Machine-learning estimates, not calculations

Formula  Space group  System  Method  Remark  Result
beta-Ga2O3  C2/m  Cu on Ga's site next to In on Ga's site  ML-estimated HSE06 hybrid DFT  -  binding energy of the complex ((Cu_Ga–In_Ga)′′ from Cu_Ga′′ + In_Ga×, energy released on pairing) 0.02 eV
Si2N2O  Cmc21  N on O's site next to Sn on Si's site  ML-HSE06 hybrid DFT  -  binding energy of the complex ((N_O–Sn_Si)′ from N_O′ + Sn_Si×, energy released on pairing) 0.2 eV
tetragonal SrTiO₃  I4/mcm, #140  Na–Cl complex (Na_Sr–Cl_O)  ML-HSE06 hybrid DFT  -  binding energy of the complex ((Cl_O–Na_Sr)× from Cl_O• + Na_Sr′, energy released on pairing) 0.13 eV
cubic ZnS  -  Zr–Ag complex (Zr_Zn–Ag_Zn)  surrogate HSE06 hybrid DFT  shallow levels aren't counted  (0/-) acceptor level above the valence band 2.68 eV
bixbyite Sc₂O₃  -  I–F complex (I_O–F_O)  ML-predicted HSE06 hybrid DFT  -  binding energy of the complex (n-type limit, E_F = E_c, energy released on pairing) 0.96 eV
AlN  -  Na–Si complex (Naᵢ–Si_N)  ML-estimated HSE06 hybrid DFT  shallow levels aren't counted  (+/0) donor level above the valence band 2.03 eV
rutile TiO₂  P4₂/mnm, #136  H–Zn complex (Hᵢ–Zn_Ti)  ML-predicted HSE06 hybrid DFT  -  binding energy of the complex ((Zn_Ti–Hᵢ)′ from Zn_Ti′′ + Hᵢ•, energy released on pairing) 0.28 eV
InGaZnO₄  P2/m, #10  Mg–Li complex (Mg_In–Li_Ga), ordered arrangement of the alloy atoms  surrogate HSE06 hybrid DFT  -  binding energy of the complex (n-type limit, E_F = E_c, energy released on pairing) -0.7 eV
cubic BN  -  Sn–P complex (Sn_B–P_B)  ML-predicted HSE06 hybrid DFT  -  binding energy of the complex ((P_B–Sn_B)′ from P_B× + Sn_B′, energy released on pairing) 1.61 eV
diamond cubic Si  Fd-3m  interstitial Mn next to interstitial N  estimated HSE06 hybrid DFT  -  binding energy of the complex ((Mnᵢ–Nᵢ)× from Mnᵢ• + Nᵢ′, energy released on pairing) 2.37 eV
alpha-Al₂O₃  R3̄c, #167  Hf–B complex (Hf_Al–B_Al)  estimated HSE06 hybrid DFT  -  binding energy of the complex ((B_Al–Hf_Al)•• from B_Al• + Hf_Al•, energy released on pairing) 0.15 eV
4H-SiC  -  C–Ag complex (C_Si–Ag_Si)  ML-predicted HSE06 hybrid DFT  -  binding energy of the complex ((Ag_Si–C_Si)• from Ag_Si• + C_Si×, energy released on pairing) 0.65 eV